Machine-learning estimates, not calculations

Q: What does surrogate HSE06 give for a complex of an As_O substitution and an extra, interstitial Ni atom in B4 ZnO?
A: The binding energy (positive if they attract) (As_O(+1) + Ni_i(+2) → As_O–Ni_i(+3)) is -0.16 eV.

Task: estimate the ML-predicted HSE06 result for the Al_Ga-Zn_Ga complex in zinc-blende GaAs.
Answer: binding energy, neutral complex from neutral partners 0 eV

Q: What does estimated HSE06 give for one Cl atom in an interstitial position paired with Cd at a site normally held by Cu at nearest-neighbour distance in cuprite Cu2O (remark: shallow levels aren't counted)?
A: The thermodynamic charge transition level (+1/0) from the valence band is 0.3 eV.

Q: What does surrogate HSE06 give for the first-neighbour pair formed by the C_Ge substitutional defect and F occupying one Ge site in germanium (remark: shallow levels aren't counted)?
A: The ε(+2/+1) referenced to the valence band edge is 0.13 eV.

Q: What does ML-predicted HSE06 give for a complex of one Sb atom in place of a host Zr atom and Sr occupying one Hf site at nearest-neighbour separation in HfZrO4 in Pc (an ordered alloy)?
A: The binding energy (positive if they attract) (Sb_Zr(+1) + Sr_Hf(0) → Sb_Zr–Sr_Hf(+1)) is 0.33 eV.

Q: What does ML-HSE06 give for Fe in interstitial configuration in the 0 charge state in YOF (rhombohedral)?
A: The activation energy for migration is 1.5 eV.

Task: estimate the ML-estimated HSE06 result for the Be interstitial immediately neighbouring interstitial O in α-quartz SiO2 in P3221.
Answer: binding energy of the pair in charge state 0 4.58 eV

Q: What does ML-predicted HSE06 give for a nearest-neighbor pair of interstitial Li and C replacing a Se atom in zinc-blende ZnSe?
A: The binding energy (attraction positive) for C_Se(0) + Li_i(+1) → C_Se–Li_i(+1) is 0.39 eV.

Q: What does surrogate HSE06 give for As substituting for N next to a Fe_i interstitial in wurtzite AlN (remark: shallow levels aren't counted)?
A: The ε(+1/0) − E_V is 3.46 eV.

Task: estimate the ML-estimated HSE06 result for a Sr_Ca substitution beside substitutional Ga on the F sublattice in fluorite CaF2.
Answer: binding energy (positive if they attract) (Ga_F(0) + Sr_Ca(0) → Ga_F–Sr_Ca(0)) 0.42 eV

Q: What does ML-HSE06 give for a complex of an extra, interstitial Cl atom and a Mn atom at an interstitial site in monoclinic ZrO2 (remark: shallow levels aren't counted)?
A: The (+2/+1) level measured from the valence band maximum is 2.71 eV.

Q: What does ML-predicted HSE06 give for the Sb_Sn-Fe_i pair in rutile SnO2 (remark: shallow levels aren't counted)?
A: The transition level below conduction band (+3/+2) is 1.31 eV.